crystal & method & remark & predicted gap with tail states [eV] \\
\hline
amorphous Si68Y30Hf2 oxide & ML-r²SCAN & a learned potential made the glass & 4.71 \\